ML-r2SCAN+rVV10 gives Hg3As4O8 [P63mc] an electron band mass of 0.72 mₑ.
ML-r2SCAN+rVV10 gives the NaCl (100)/BaSnO$_{3}$ (100) interface (remark: this method failed a lab check) a work of separation (WoS) of 0.94 J m⁻².
ML-r²SCAN gives the (111) surface plane of Be$_{3}$Cd$_{2}$N$_{3}$F [Cmce] a valence band maximum below the vacuum level of 4.74 eV.
ML-r2SCAN with HSE06 band edges gives a N-for-O substitution in Be$_{3}$CuO$_{4}$ [Cm] (remark: further charges may be stable) a donor level (+1/0) above E$_{v}$ of 0.51 eV.
ML-HSE06+SOC predicts that In0.8125Ga0.1875As0.875P0.125/Al0.75Ga0.25As0.8125Sb0.1875 on InP(001) (remark: this method failed a lab check) has a VBO (In$_{0.8125}$Ga$_{0.1875}$As$_{0.875}$P$_{0.125}$ relative to Al$_{0.75}$Ga$_{0.25}$As$_{0.8125}$Sb$_{0.1875}$) of 0.11 eV.
ML-r2SCAN with HSE06 band edges gives an Al-for-In substitution in InCuSiS$_{4}$ [I$\bar{4}$] (remark: further charges may be stable) a donor level (+1/0) above E$_{v}$ of 0.01 eV.
ML-r²SCAN predicts that a neutral missing Pd atom in Pt$_{5}$Pd$_{5}$V$_{2}$ [C2/m] (μ_Pd at the Pd-rich limit) has a ΔE$_{f}$ of 1.31 eV.
ML-r²SCAN gives HgCd$_{2}$Sc$_{6}$O$_{12}$ [P$\bar{1}$] (at a temperature of 300 K) a lattice thermal conductivity without isotope scattering of 4.0 W/(m K).
ML-r²SCAN gives the (10$\bar{1}$2) surface plane of NiTbSb [P6$_{3}$/mmc] a work function of 3.52 eV.
ML-HSE06 predicts that AuSb$_{2}$Se$_{6}$ [P4$_{2}$/mnm] has an estimated band gap of 0.00 eV.
ML-HSE06 predicts that NaLuCl4 [P-1] has an estimated band gap of 6.19 eV.
ML-r2SCAN+rVV10 gives Pd$_{5}$AlTe$_{2}$ (2L) (remark: this method failed a lab check) a reversible work of separation per unit interface area of 0.475 J m⁻².